Machine-learning estimates, not calculations

cubic K2SnCl6(111) grown on tetragonal HfO2(101) by ML-predicted r2SCAN+rVV10 => work of separation per unit area 0.49 J m⁻²
orthorhombic ZrGe(001) grown on cubic SrMg(110) by ML-predicted r2SCAN+rVV10 => work of separation per unit area 1.57 J m⁻²
cubic LaSe(100) grown on orthorhombic ZnAs(010) by ML-predicted r2SCAN+rVV10 (remark: this method failed a lab check: work of separation) => work of separation per unit area 1.26 J m⁻²
cubic VTc(110) grown on orthorhombic Fe3Al2Si4(010) by ML-predicted r2SCAN+rVV10 => work of separation per unit area 3.76 J m⁻²
cubic Mo(100) grown on HfO2(010) [Pbca] by ML-predicted r2SCAN+rVV10 (remark: this method failed a lab check: work of separation) => work of separation per unit area 2.53 J m⁻²
Fm-3m Pd(100) on Fm-3m TbTe(100) by ML-predicted r2SCAN+rVV10 => work of separation per unit area 2.94 J m⁻²
I4/mmm NbPd3(001) on Fm-3m TiN(100) by ML-predicted r2SCAN+rVV10 => work of separation per unit area 2.43 J m⁻²
rhombohedral PtTe(0001) grown on rhombohedral Al2O3(01-12) by ML-predicted r2SCAN+rVV10 (remark: this method failed a lab check: work of separation) => work of separation per unit area 0.48 J m⁻²
cubic Al(110) grown on cubic TiIr3(111) by ML-predicted r2SCAN+rVV10 => work of separation per unit area 3.86 J m⁻²
cubic Fe3O4(111) grown on cubic LaPd3(111) by ML-predicted r2SCAN+rVV10 => work of separation per unit area 2.95 J m⁻²
cubic Ag(100) grown on cubic Nb3Ge(110) by ML-predicted r2SCAN+rVV10 => work of separation per unit area 2.76 J m⁻²
Ir(001) on IrSi(011) (MnP structure) by ML-predicted r2SCAN+rVV10 (remark: this method has passed no lab check, and failed one on pairs that react) => interface separation energy 4.48 J m⁻²